# Neural-network predictions for materials that may not exist (not calculations)

In₂PdIrLa₆ (No. 107) by ML-r2SCAN meta-GGA => imaginary part of the interband dielectric function at 5 eV 7.02